C15 YPt2(100)/silica(100) [P41212] stack, coincidence cell 3
functional: ML-r²SCAN+rVV10
interface dipole potential step ΔV: -2.1 eV

Ti2TaGaC (P4/mmm)
functional: ML-DFT-r2SCAN
cohesive energy E_c including the spin-orbit interaction: 6.0 eV per atom

Mg8 O16 V5 (#1)
functional: ML-r²SCAN+U
Debye temperature: 724 K

C6 Ti23 (#225)
functional: ML-DFT-r2SCAN
imaginary part of the interband dielectric function at 0.5 eV: 80

La1 Pt4 Rh1 (#216)
functional: ML-DFT-r2SCAN
v_m: 2.4 km/s

Hf1 La8 Ru7 Sc16 (#14)
functional: ML-DFT-r2SCAN
μ_0M_s: 0.02 T

Ag3 Cd2 O6 Se1 (#12)
functional: ML-DFT-r2SCAN
largest phonon DOS gap: 26 cm⁻¹

Au1 Cu3 Si1 (#51)
functional: ML-DFT-r2SCAN
CIE L*: 83